Values estimated by a neural network for known or invented materials

[ML-HSE06 hybrid DFT] Ba4Bi2Hf2O11 (No. 123): predicted band gap = 1.79 eV